Compound  Method  Remark  Result
film of a-Ge0.9Sc0.1O1.95 on GaN  ML-r²SCAN with hybrid band edges  a learned potential made the glass; this method failed a lab check  conduction band offset (CBO, Ge0.9Sc0.1O1.95 relative to GaN) 1.1 eV
amorphous Sc0.9Ti0.1O0.94N0.4 on 4H-SiC  ML-r²SCAN with hybrid band edges  a learned potential made the glass; this method failed a lab check  conduction band offset (CBO, Sc0.9Ti0.1O0.94N0.4 relative to 4H-SiC) -0.1 eV
amorphous Hf0.9Al0.1O1.95 on InGaSb2  ML-r²SCAN with hybrid band edges  a learned potential made the glass; this method failed a lab check  conduction band offset (CBO, Hf0.9Al0.1O1.95 relative to InGaSb2) 3.0 eV
film of a-B0.7Al0.3O1.5 on 1L-WS2  ML-r²SCAN with hybrid band edges  a learned potential made the glass; this method failed a lab check  conduction band offset (CBO, B0.7Al0.3O1.5 relative to WS2) 2.8 eV